Estimates for ideal, clean interfaces

Compound, Theory, Remark, Interface separation energy [J/m2]
cubic K₂SiF₆ (110) with a tetragonal SnO₂ (100) overlayer, estimated r2SCAN+rVV10, -, 0.34
orthorhombic Mo₂C (101) with an AlB2-type YSi₂ (112̄0) overlayer, estimated r2SCAN+rVV10, -, 3.42
orthorhombic InS (010) with a monoclinic MnPS₃ (001) overlayer, estimated r2SCAN+rVV10, -, 0.22
Fm-3m ScSb(100) on P213 CoSi(100), estimated r2SCAN+rVV10, -, 1.66
zircon-type GdVO₄ (110) with a hcp Tl (0001) overlayer, estimated r2SCAN+rVV10, this method failed a lab check: work of separation, 0.5
Fm-3m TaC(100) on R-3m CuInO2(01-12), estimated r2SCAN+rVV10, this method failed a lab check: work of separation, 2.02
monoclinic Ti₈Se₃ (001) with an orthorhombic Ir₃Si₄ (100) overlayer, estimated r2SCAN+rVV10, -, 3.25
rhombohedral RbNdSe₂ (101̄1) with a hexagonal Pt₂Ge (101̄0) overlayer, estimated r2SCAN+rVV10, this method failed a lab check: work of separation, 0.95
P-3m1 HfTe2(0001) on Fm-3m Rb2TeCl6(111), estimated r2SCAN+rVV10, this method failed a lab check: work of separation, 0.21
α-Al (111) with an orthorhombic Pt₃Ge₂ (100) overlayer, estimated r2SCAN+rVV10, -, 3.56
tetragonal Ni₂B (110) with a hexagonal LiPd (101̄0) overlayer, estimated r2SCAN+rVV10, -, 3.22
cubic MgS (100) with a cubic LaPd₃ (100) overlayer, estimated r2SCAN+rVV10, this method failed a lab check: work of separation, 1.16
Pnma MoGe2(100) on Pnma BaI2(001), estimated r2SCAN+rVV10, this method failed a lab check: work of separation, 0.64
Im-3m W(110) on I-42m Cu2CdSnTe4(101), estimated r2SCAN+rVV10, this method failed a lab check: work of separation, 2.46
orthorhombic MoO₃ (100) with a tetragonal TiH₂ (101) overlayer, estimated r2SCAN+rVV10, this method failed a lab check: work of separation, 1.72
orthorhombic ScGe (001) with a cubic Laves phase YPt₂ (110) overlayer, estimated r2SCAN+rVV10, -, 3.08
orthorhombic Ag₂GeS₃ (110) with a tetragonal AgInSe₂ (101) overlayer, estimated r2SCAN+rVV10, -, 0.45
cubic YPt₃ (111) with a face-centered cubic Ag (111) overlayer, estimated r2SCAN+rVV10, -, 2.77
P21/c Pd7Se2(10-1) on Im-3m K(100), estimated r2SCAN+rVV10, -, 1.43
anti-ThCr2Si2-type Gd₂BiO₂ (101) with a cubic Pd₃Sn (110) overlayer, estimated r2SCAN+rVV10, -, 1.9
tetragonal HfH₂ (112) with an AlB2-type YbSi₂ (112̄0) overlayer, estimated r2SCAN+rVV10, -, 1.81
tetragonal ZrSiS (001) with a tetragonal TiGa₃ (001) overlayer, estimated r2SCAN+rVV10, -, 1.28
MAX-phase Ti₂AlN (0001) with a hexagonal NbSe₂ (0001) overlayer, estimated r2SCAN+rVV10, -, 3.12
monoclinic MgWO₄ (010) with a cubic ScPt (110) overlayer, estimated r2SCAN+rVV10, this method failed a lab check: work of separation, 1.15